Values estimated by a neural network for possibly hypothetical materials

crystal, space group, theory, remark, result
Sr₂PtZn₃, "Cm, #8", ML-r2SCAN meta-GGA, -, width of hyperbolic range 0.000 eV
BiSrMnO₆, "P1̄, #2", ML-r2SCAN meta-GGA, -, predicted least direct gap slope with log volume 0.59 eV
InP₁₋ₓSbₓ (x = 0.125)–InₓAl₁₋ₓAs (x = 0.5) heterointerface (substrate: In₀.₈₁₂₅Al₀.₁₈₇₅As(001)), -, ML-HSE06 + SOC, -, predicted first layer's gap 0.87 eV
Sr₂ScAsO₆, "P4mm, #99", ML-r²SCAN+U shifted to the HSE06 gap, -, refractive index at 589 nm 1.95
Ba₅Au₂Zn₅, "C2/m, #12", ML-r2SCAN meta-GGA, -, unscreened plasma energy of free electrons 2.82 eV
Ag₂CdGeTe₂S₂, "Cc, #9", ML-r²SCAN+rVV10, -, density 5.59 g/cm³
Zr₂NiSn, "Amm2, #38", ML-r2SCAN meta-GGA, -, resistivity times mean free path along best axis 11.4 ×10⁻¹⁶ Ω m²
Bi₂CuPdO₆, "P2₁/c, #14", ML-r²SCAN+U, -, Curie Weiss temperature -15 K
K₂Tl₄V₂In₂Se₈S₃, "P3m1, #156", ML-r²SCAN+rVV10, -, hole mass (along c) 2.40 m_e
Y₃NbB₇, "Cmcm, #63", ML-r2SCAN meta-GGA, -, highest plasma frequency 2.72 eV
CsRbPb₂, "I4₁/acd, #142", ML-HSE06 hybrid DFT, -, predicted band gap with spin-orbit coupling 0.74 eV
amorphous Al80Si11Na9 oxynitride with 50% N, -, ML-r²SCAN+rVV10, a learned potential made the glass, mean coordination of the cations 4.29